# Output of a DFT surrogate for known or invented materials

We ran ML-r2SCAN+rVV10 on tetragonal RuO2 (110) deposited on monoclinic NdS2 (010), lattice match 3 and found that its shortest distance across is 2.15 Å.

We ran ML-r2SCAN+rVV10 on cubic ScNi2 (111) deposited on cubic BN (110) and found that its shortest distance across is 1.94 Å.

We ran ML-r2SCAN+rVV10 on orthorhombic YScO3 (100) deposited on hexagonal Nb4AlC3 (0001) and found that its shortest distance across is 2.09 Å.

We ran ML-r2SCAN+rVV10 on orthorhombic GaO2H (100) deposited on cubic Ge (110), lattice match 3 and found that its shortest distance across is 2.00 Å.

We ran ML-r2SCAN+rVV10 on cubic Mo3Si (100) deposited on cubic SrTiO3 (110), lattice match 2 and found that its shortest distance across is 1.92 Å.

When P-6m2 TaN(11-20) on C2/m HgCdO2(100) is calculated with ML-r2SCAN+rVV10, the shortest distance across is 1.90 Å.

We ran ML-r2SCAN+rVV10 on cubic ScPt3 (111) deposited on tetragonal TeO2 (101) and found that its shortest distance across is 2.01 Å.

When cubic LaTe (100) deposited on tetragonal Ba2CaWO6 (110) is calculated with ML-r2SCAN+rVV10, the shortest distance across is 2.31 Å.

When cubic Bi12GeO20 (110) deposited on monoclinic Cu2GeS3 (010) is calculated with ML-r2SCAN+rVV10, the shortest distance across is 1.81 Å.

We ran ML-r2SCAN+rVV10 on monoclinic Bi2In4S9 (001) deposited on cubic Gd2O3 (110) and found that its shortest distance across is 2.12 Å.

When rhombohedral GeSb2Te4 (0001) deposited on trigonal GaPO4 (10-10), lattice match 2 is calculated with ML-r2SCAN+rVV10, the shortest distance across is 2.86 Å.

We ran ML-r2SCAN+rVV10 on cubic PtAl (100) deposited on trigonal CaMg2Bi2 (10-11) and found that its shortest distance across is 2.61 Å.

When cubic TiN (100) deposited on orthorhombic NiB (010) is calculated with ML-r2SCAN+rVV10, the shortest distance across is 2.10 Å.

When tetragonal NbIr (100) deposited on trigonal SiO2 (10-10), lattice match 2 is calculated with ML-r2SCAN+rVV10, the shortest distance across is 2.01 Å.

When rhombohedral PtCoO2 (0001) deposited on tetragonal Cu2CdSiTe4 (103) is calculated with ML-r2SCAN+rVV10, the shortest distance across is 2.40 Å.

We ran ML-r2SCAN+rVV10 on cubic YSe (100) deposited on cubic CdTe (100), lattice match 2 and found that its shortest distance across is 3.05 Å.

When cubic Pt (111) deposited on orthorhombic PtGe (011) is calculated with ML-r2SCAN+rVV10, the shortest distance across is 2.38 Å.

When P63mc MgTe(10-10) on F-43m BN(110) is calculated with ML-r2SCAN+rVV10, the shortest distance across is 2.29 Å.

When monoclinic HfSe3 (001) deposited on cubic KBr (110) is calculated with ML-r2SCAN+rVV10, the shortest distance across is 3.52 Å.

When cubic LuNiSb (110) deposited on hexagonal V2AlC (0001) is calculated with ML-r2SCAN+rVV10, the shortest distance across is 2.45 Å.

When cubic MgAu (110) deposited on monoclinic HfO2 (10-1) is calculated with ML-r2SCAN+rVV10, the shortest distance across is 1.96 Å.

We ran ML-r2SCAN+rVV10 on Fm-3m ZrN(100) on Fdd2 Ba3P4(110) and found that its shortest distance across is 2.66 Å.

We ran ML-r2SCAN+rVV10 on cubic YZn (110) deposited on rhombohedral MgCN2 (01-12) and found that its shortest distance across is 2.39 Å.

When cubic YB12 (111) deposited on trigonal PtSe2 (0001), lattice match 2 is calculated with ML-r2SCAN+rVV10, the shortest distance across is 2.07 Å.